Surrogate-model predictions for materials that may not exist (not first-principles results):

[ML-DFT (r2SCAN)] PtGaNi (#166), (0001) face: surface energy γ = 1.09 J m⁻²
[ML-r2SCAN with HSE06 band edges] Y₂W₂O₉ (#2), oxygen-site vacancy, optimal growth conditions for forming the defect (remark: further charges may be stable): midgap formation energy = -0.68 eV
[ML-r2SCAN+rVV10] Fd-3m LaRh2(100) on P2/c ScTaO4(110) (remark: this method failed a lab check): ideal work of separation = 1.76 J m⁻²
[ML-r2SCAN+U] La₁₆Co₇SiIr₈O₄₈ (#2): estimated band-gap energy = 0.25 eV